Values estimated by a neural network for known or invented materials (not simulated directly)

When Ca2NiRuO6 (C2/m) is calculated with ML-r2SCAN+U, the minimum plasma frequency is 1.11 eV.